Learned estimates of DFT results for possibly hypothetical materials (not first-principles results)

ML-DFT-r2SCAN gives ZnInScF6 [R-3m] a hole Frohlich coupling of 10.7.